At the ML-DFT-r2SCAN level, Ni2Pt5Co (I4/mmm) shows a minimum unscreened plasma energy over polarizations of 5.37 eV.
At the ML-r2SCAN+rVV10 shifted to the HSE06 gap level, Nb3SI7 (I-43m) shows an absorption threshold for vertical transitions at α = 1 μm⁻¹ of 1.43 eV.